Surrogate-model predictions

an orthorhombic Ag2BaSnSe4 (001)/cubic GaSb (110) stack was studied in ML-predicted r2SCAN+rVV10, where its work of interfacial separation equals 0.43 J/m2. a hexagonal YSi2 (11-20)/hexagonal Tc (10-10) stack was studied in ML-predicted r2SCAN+rVV10, where its work of interfacial separation equals 3.53 J/m2. Cmce Ga(111) on I41/amd HfSiO4(100) was studied in ML-predicted r2SCAN+rVV10 (remark: this method failed a lab check: work of separation), where its work of interfacial separation equals 0.78 J/m2. a cubic Fe4N (111)/hexagonal BaAgP (0001) stack was studied in ML-predicted r2SCAN+rVV10 (remark: this method failed a lab check: work of separation), where its work of interfacial separation equals 0.93 J/m2. Within ML-predicted r2SCAN+rVV10, a tetragonal Y2BiO2 (101)/D03 LaMg3 (100) stack is found to have a work of interfacial separation of 1.72 J/m2. Within ML-predicted r2SCAN+rVV10, Y (0001) on top of HfO2 (100) (polar orthorhombic hafnia structure) (remark: this method failed a lab check: a work of adhesion's change between two substrates) is found to have a work of separation (WoS) of 2.3 J/m2. a bct In (001)/orthorhombic ScGe (010) stack was studied in ML-predicted r2SCAN+rVV10, where its work of interfacial separation equals 1.34 J/m2. Within ML-predicted r2SCAN+rVV10, a hexagonal TiB2 (10-12)/orthorhombic Zn2SnO4 (001) [spinel (100)] stack (remark: this method failed a lab check: work of separation) is found to have a work of interfacial separation of 3.01 J/m2. Within ML-predicted r2SCAN+rVV10, CuZn (110) on top of ZnTiO3 (10−14) (ilmenite structure) (remark: this method failed a lab check: a work of adhesion's change between two substrates) is found to have a work of separation (WoS) of 1.03 J/m2. Within ML-predicted r2SCAN+rVV10, P-6m2 MoP(10-11) on C2/m In2Ge2O7(111) (remark: this method failed a lab check: work of separation) is found to have a work of interfacial separation of 2.08 J/m2. an A15 W (111)/tetragonal CoSn2 (100) stack was studied in ML-predicted r2SCAN+rVV10, where its work of interfacial separation equals 3.88 J/m2. Within ML-predicted r2SCAN+rVV10, P63/mmc Tc(10-11) on Fm-3m Au(111) is found to have a work of interfacial separation of 3.49 J/m2. Within ML-predicted r2SCAN+rVV10, an orthorhombic WP2 (021)/tetragonal HfH2 (112) stack is found to have a work of interfacial separation of 2.75 J/m2. P-6m2 WC(10-10) on P-3m1 CaCd2As2(10-11) was studied in ML-predicted r2SCAN+rVV10 (remark: this method failed a lab check: work of separation), where its work of interfacial separation equals 1.28 J/m2. Within ML-predicted r2SCAN+rVV10, a hexagonal HfB2 (10-11)/L12 NbRh3 (110) stack is found to have a work of interfacial separation of 4.51 J/m2. I4/mmm Gd2BiO2(103) on Pm-3m NiAl(110) was studied in ML-predicted r2SCAN+rVV10, where its work of interfacial separation equals 1.42 J/m2. Within ML-predicted r2SCAN+rVV10, a FeSi-type PdGa (110)/cubic YPd3 (111) stack is found to have a work of interfacial separation of 2.93 J/m2. a hexagonal CdS (11-20)/hexagonal MgTe (10-10) stack was studied in ML-predicted r2SCAN+rVV10, where its work of interfacial separation equals 0.54 J/m2. a trigonal BaMg2P2 (0001)/tetragonal Bi2O2Se (101) stack was studied in ML-predicted r2SCAN+rVV10, where its work of interfacial separation equals 1.09 J/m2. Within ML-predicted r2SCAN+rVV10, a tetragonal AgInSe2 (101)/cubic CuI (110) stack is found to have a work of interfacial separation of 0.26 J/m2. Within ML-predicted r2SCAN+rVV10, an orthorhombic ZrSi (001)/hexagonal K3As (0001) stack (remark: this method failed a lab check: work of separation) is found to have a work of interfacial separation of 0.86 J/m2. a MgCu2-type YPt2 (110)/cubic Yb (110) stack was studied in ML-predicted r2SCAN+rVV10, where its work of interfacial separation equals 2.91 J/m2. a bct In (001)/hexagonal BaAg5 (11-21) stack was studied in ML-predicted r2SCAN+rVV10, where its work of interfacial separation equals 1.53 J/m2. a hexagonal WB2 (10-12)/orthorhombic CaAg (001) stack was studied in ML-predicted r2SCAN+rVV10, where its work of interfacial separation equals 2.38 J/m2.